BaPdSc2O6 in Pnma, Tb on Pd's site, in the growth that favours it most by ML-r²SCAN with HSE06 band edges (remark: further charges may be stable) => defect formation energy E^f for a mid-gap Fermi level 1.72 eV
LiBa$_{2}$ReN$_{4}$ in P2$_{1}$/m, no. 11, point defect Gd$_\text{Li}$, in the growth environment that most promotes this defect by ML-r²SCAN with HSE06 band edges (remark: further charges may be stable) => defect formation energy E^f for a mid-gap Fermi level -0.42 eV